According to ML-r2SCAN+rVV10 with HSE06 band edges, BaF2(110) covered by Pb(111) has an electron barrier of 3.76 eV. At the ML-r2SCAN with hybrid band edges level, an amorphous Tb0.5Er0.5O1.09N0.27 gate dielectric on Si (remark: a learned potential made the glass; this method failed a lab check; 4f levels left out) shows an electron barrier of 1.26 eV. At the ML-DFT-HSE06 level, Te2CrO7 (Pmn21) shows an electronic permittivity of 4.25. According to ML-r2SCAN with HSE06 band edges, Va_P in PbCd2P4 (#62) (remark: further charges may be stable) has a transition level above valence band (0/-1) of 0.69 eV. At the ML-DFT-r2SCAN level, Na3BP2O8 (#2) shows an energy of formation of -2.49 eV/atom. At the ML-DFT-r2SCAN level, Ti4MgN5 (#71) shows a plasma frequency of 5.06 eV. At the ML-r2SCAN+rVV10 level, a Mo(111) contact to ML α-In2Se3 (tetrahedral In down) shows a unrelaxed work of separation of 4.82 J/m². According to ML-DFT-r2SCAN, amorphous Si33Mg31Ta27Al9 oxide (remark: a learned potential made the glass) has a formation energy of -2.96 eV/atom.